Machine-learning estimates, not calculations

When Fe in place of one Ga atom paired with substitutional Na on the Ga sublattice in wurtzite GaN [P63mc] is calculated with estimated HSE06, the binding energy (positive if they attract) (between neutral defects) is 0.4 eV. When the nearest-neighbour configuration of the Ta_Hf substitutional defect and one B atom in place of a host Hf atom in ferroelectric orthorhombic HfO2 is calculated with ML-HSE06, the neutral binding energy is 4.06 eV. We ran ML-estimated HSE06 on a nearest-neighbor pair of interstitial Ni and a Sc atom occupying a Si site in silicon and found that its reaction energy gain for Sc_Si(+1) + Ni_i(0) → Sc_Si–Ni_i(+1) is 0.97 eV. We ran estimated HSE06 on interstitial C in the first coordination shell of Hf substituting for Si in 4H-SiC [P63mc] and found that its fixed-charge binding energy (q = +2) is 0.66 eV.